Estimated by a model fitted to DFT

We ran ML-predicted r2SCAN+rVV10 on Ti$_{3}$Al (0001) (P6$_{3}$/mmc) grown on MgMoN$_{2}$ (0001) (P6$_{3}$/mmc) (remark: this method failed a lab check: work of separation) and found that its W$_{sep}$ is 2.19 J m-2. We ran ML-predicted r2SCAN+rVV10 on Cu (110) (Fm$\bar{3}$m) grown on Nb$_{5}$Te$_{4}$ (100) (I4/m) and found that its W$_{sep}$ is 0.87 J m-2. When ZnFe$_{2}$O$_{4}$ (100) (Fd$\bar{3}$m) grown on CuGaO$_{2}$ (01$\bar{1}$2) (R$\bar{3}$m) is calculated with ML-predicted r2SCAN+rVV10, the W$_{sep}$ is 1.37 J m-2. We ran ML-predicted r2SCAN+rVV10 on YB$_{12}$ (110) (Fm$\bar{3}$m) grown on C (110) (Fd$\bar{3}$m) (remark: this method failed a lab check: work of separation) and found that its W$_{sep}$ is 5.53 J m-2. We ran ML-predicted r2SCAN+rVV10 on YSe (100) (Fm$\bar{3}$m) grown on ScPO$_{4}$ (110) (I4$_{1}$/amd) (remark: this method failed a lab check: work of separation) and found that its W$_{sep}$ is 0.72 J m-2. We ran ML-predicted r2SCAN+rVV10 on Pm-3m TbZn(100) on Cmcm TiSi2(021) and found that its W$_{sep}$ is 3.15 J m-2. When Pm-3m LaSn3(100) on P-43m Cu3TaS4(100) is calculated with ML-predicted r2SCAN+rVV10 (remark: this method failed a lab check: work of separation), the W$_{sep}$ is 1.23 J m-2. When YCo$_{5}$ (11$\bar{2}$1) (P6/mmm) grown on Nb$_{2}$AlC (0001) (P6$_{3}$/mmc) is calculated with ML-predicted r2SCAN+rVV10, the W$_{sep}$ is 4.58 J m-2.